Surrogate-model predictions

At the ML-predicted HSE06 level, the Be_i-H_i pair in beta-Ga2O3 shows a binding energy evaluated at the conduction band's bottom of 0.45 eV. According to ML-estimated r2SCAN, Fe(i) with charge +1 in GeO2 (α-quartz) has a rate-limiting migration barrier of 0.25 eV. At the estimated HSE06 level, substitutional zirconium on the oxygen sublattice beside a silicon atom occupying a zirconium site in m-ZrO2 shows a pair binding energy (Si_Zr(0) + Zr_O(0) → Si_Zr–Zr_O(0)) of 2.57 eV. According to ML-predicted HSE06, Sr on Al's site next to Zr on Al's site in wurtzite AlN (remark: shallow levels aren't counted) has a -1/-2 level below the conduction band minimum of 0 eV. According to ML-estimated HSE06, a complex of barium on the gallium site and a Fe_Ga substitution in wurtzite GaN has a binding energy (Fermi level at the valence band's top) of 0.37 eV. According to ML-HSE06, a complex of Pd occupying one Si site and a single Fe interstitial at nearest-neighbour separation in diamond cubic Si has an energy lowering upon pairing, Pd_Si(-1) + Fe_i(0) → Pd_Si–Fe_i(-1) of 0.88 eV. At the ML-predicted HSE06 level, a complex of gallium replacing a zinc atom and a Fe_i interstitial in wurtzite ZnO shows a binding energy (Fermi level at the valence band's top) of -1.41 eV. At the surrogate HSE06 level, a complex of Be substituting for Al and a Na atom at an interstitial site in theta-Al2O3 (remark: shallow levels aren't counted) shows a +1/0 level below the conduction band minimum of 6.15 eV. At the ML-predicted HSE06 level, the Ca_Hf-Cd_Hf complex in monoclinic HfO2 in P21/c shows a binding energy (Fermi level at mid-gap) of -0.71 eV. At the surrogate HSE06 level, the C_N substitutional defect immediately neighbouring the Zr_B substitutional defect in cubic BN (remark: shallow levels aren't counted) shows a transition level for 0/-1 relative to the VBM of 5.63 eV. At the ML-HSE06 level, the Ca_W substitutional defect and B substituting for W on neighbouring sites in 2H-WS2 shows a charge-conserving binding energy for B_W(0) + Ca_W(0) → B_W–Ca_W(0) of 1.59 eV. At the ML-HSE06 level, the first-neighbour pair formed by the Se-on-C substitution and the B_Si substitutional defect in 4H-SiC (remark: shallow levels aren't counted) shows an energy of the 0/-1 transition below the conduction band bottom of 0.13 eV.